Estimates, from a fitted model

ML-estimated Debye θ [K]:
Pd₂BW is 315
CrBr₄ is 147
LaPt₂P₁.₇Ge₀.₃ is 275
TaSnO₂ is 294
TiRuYb is 228
TiCo₂S₄ is 405
CePPt is 250
Ca₂PtSi₃ is 369
Al₂Y₅Sn is 270
GdMn₂Pb is 219
LaNiBCl is 304
LaTmTe3 is 190
KGaBr4 is 131
Yb₀.₅₂₃₈Mg₀.₀₁₆₂Cu₄P₁₂ is 410
Pd₀.₂₁Rh₀.₇₉ is 440
Ta₃CrSe₆ is 254
Sr₀.₂₅Ca₀.₇₅ZnSbF is 242
KCo₂Sb₂ is 208
Rb₂Se₃Si is 146
YMn2N2 is 460
Bi₂Cu₂O₄S₂Y is 259
Cu₃Pr₃Sb₄ is 281
Nb₂Te₀.₀₈Se₂.₉₂ is 242
Ga₃W₅ is 358
CaCu₂Sb₂ is 234
Pd₀.₃₅Ni₀.₆₅PtO₃ is 368
Ca₂NiGe₃ is 321
V₇B₃ is 760
CFe₂Si₂Gd₂ is 373
Nb₁.₇₂Re₃.₂₈Sb₃ is 273
Zr5Ni3 is 237
Cs₂Ge₂Hg₃Se₈ is 133